Neural-network predictions for possibly hypothetical materials (not first-principles results)

Li₂YBiPbO₆ in P1
functional: ML-r²SCAN
conduction-band effective mass: 0.9 m_0

SrAl2SnGe2O10 in Pccm
functional: ML-r²SCAN
conduction-band effective mass: 0.4 m_0

tantalum(V) oxide in Pmmn
functional: ML-r²SCAN
conduction-band effective mass: 0.7 m_0

Cs₂SiP₂ in Ibam
functional: ML-r2SCAN+rVV10
conduction-band effective mass: 0.9 m_0